Properties predicted by machine learning for real and hypothetical materials (not first-principles results)

| crystal | space group | theory | lowest plasmon [eV] |
|---|---|---|---|
| PdRh$_{3}$Si$_{2}$ | #26 | ML-r²SCAN | 21.5 |